Values estimated by a neural network for possibly hypothetical materials (not calculations).

cubic AsCr3Ni6PdRu (#216) | ML-r2SCAN | estimated band gap Eg 0.00 eV
KTaO3/LaScO3 on LaInO3(001) | an ML model of a dielectric-dependent hybrid + spin-orbit coupling (remark: this method failed a lab check) | electron barrier from KTaO3 into LaScO3 2.46 eV
B0.5Zn0.27Bi0.23O1.365 glass | ML-r2SCAN+rVV10 (remark: a learned potential made the glass) | E-modulus 56 GPa
Sc0.54Y0.37Ta0.09O1.59 glass | ML-r2SCAN (remark: a learned potential made the glass) | estimated electronic gap counting tail states 3.99 eV
triclinic BiMgO5V (#2), neutral vanadium vacancy defect (Va_V), V-rich growth conditions | ML-r2SCAN+U | ΔEf 12.25 eV
CuAu (101)/matlockite-type LaOBr (001) interface | ML-r2SCAN+rVV10 with HSE06 band edges | electron Schottky barrier 1.77 eV
PdS (110) (P42/m)/Cu2SiSe3 (010) (Cc) junction | ML-r2SCAN+rVV10 (remark: this method failed a lab check) | work of separation 0.80 J/m2
trigonal Se3SnSr2 (#164) | ML-r2SCAN+rVV10 | hole eff. mass 0.70 m_0
Sr3LaAs2Te (C2), Li on Sr's site | ML-r2SCAN+rVV10 with HSE06 band edges (remark: further charges may be stable) | ε(0/-1) − Ev 0.20 eV
WSi2 (110)/GaS monolayer contact | ML-r2SCAN+rVV10 | unrelaxed W_sep 0.63 J/m2
Bi (0001)/PtS2 monolayer contact | ML-r2SCAN+rVV10 | unrelaxed W_sep 0.33 J/m2
trigonal C2HfMn2(01-13) slab (#164) | ML-r2SCAN | surface energy per unit area 1.92 J/m2